Estimates, from a fitted model

# ML-estimated volume per atom [Å^3]; ML-estimated thermal conductivity [W/(m K)]; ML-estimated enthalpy of formation from the elements [eV/atom]; ML-estimated Debye characteristic temperature [kelvin]; ML-estimated indentation hardness [gigapascals]
Na2MnGeO6 | 12.11 3.02 -1.78 401 3.45
HgH<sub>4</sub>C<sub>2.4</sub>Se<sub>3.6</sub>FNO<sub>2</sub> | 15.44 0.73 -0.47 174 1.23
PrVS<sub>2</sub>O<sub>8</sub> | 12.89 2.11 -2.28 379 4.96
Na2LiVO4 | 12.65 2.32 -2.38 452 3.30
LiCo(SeO<sub>4</sub>)F | 11.80 2.07 -1.56 395 3.27
orthorhombic PtTeCl (Fddd, no. 70) | 24.1 3.13 -0.47 176 1.64
LiH<sub>12</sub>SO<sub>4</sub> | 9.08 1.42 -0.85 351 0.83
In<sub>4</sub>CuH<sub>8</sub>Br<sub>2</sub>O<sub>2</sub> | 15.73 1.18 -0.50 194 1.40
Ga<sub>3</sub>C<sub>2</sub> | 12.82 10.5 0.15 500 8.9
KCu<sub>3</sub>S<sub>4</sub> | 19.42 4.46 -0.51 265 1.56
Cs<sub>2</sub>MgSe<sub>8</sub>Si<sub>3</sub> | 30.3 0.65 -1.02 163 1.83
Bi<sub>1.88</sub>La<sub>0.12</sub>Ga<sub>4</sub>O<sub>9</sub> | 12.73 3.24 -1.92 387 6.8
tetragonal Sr<sub>2</sub>Zn<sub>2</sub>CoSe<sub>2</sub>O<sub>2</sub> (I4/mmm, no. 139) | 17.77 1.99 -1.73 246 3.71
AgIn<sub>0.94</sub>Al<sub>0.06</sub>Te<sub>2</sub> | 32.6 1.24 -0.30 158 1.31
monoclinic CrAs<sub>3</sub>O<sub>9</sub> (Cc, no. 9) | 13.12 4.37 -1.57 399 6.9
SrIr<sub>0.66</sub>Pt<sub>0.34</sub>O<sub>3</sub> | 12.50 2.21 -1.86 318 8.5
TmScGa | 23.0 7.9 -0.59 270 3.24
Mg<sub>2</sub>InSn<sub>2</sub> | 24.7 40.3 -0.19 186 1.13
Cs3Ta2PS11 | 28.5 0.73 -1.04 164 1.37
SmY<sub>3</sub>Si<sub>3</sub>S<sub>12</sub> | 22.2 1.19 -1.67 315 3.32
DySbS | 23.6 13.3 -1.62 258 2.72
Hg<sub>6</sub>As<sub>4</sub>PbCl<sub>6</sub> | 25.7 0.476 -0.56 148 0.95
Pr<sub>2</sub>MgRuO<sub>6</sub> | 12.12 3.02 -2.87 437 11.1
BVF<sub>7</sub> | 12.99 2.05 -2.94 284 3.17